Estimates, from a fitted model

For each compound: ML-estimated heat of formation [eV per atom]; ML-estimated volume per atom [Å³ per atom]
Th0.85Tb0.15 | -0.05 33.2
Al7U2Th | -0.37 20.7
PuSrO3 | -3.45 15.48
UCs2S4 | -1.60 32.7
U2N2.94C0.06 (P-3m1) | -1.62 14.39
ThGe2O6 | -2.71 13.15
PuCs2Cl5 (Pnma) | -2.41 34.1
Cs2IPuBr6 | -1.75 39.4
NpS3 (P21/m) | -1.35 22.0
UBaK2Ge4O13 | -2.41 16.26
Nd2.91Th0.09Fe5O12 | -2.55 12.49
SbPuCl | -1.62 26.0
PaI4 | -1.15 40.0
Ta2RaO4F4 | -3.45 14.75
PaNdS4 | -2.03 22.3
Pu2O5 | -3.34 13.35
PtUBaO6 | -2.50 15.39
AuNp2 | -0.25 23.2
CuUO3 | -2.64 13.07
Th2W | 0.00 26.3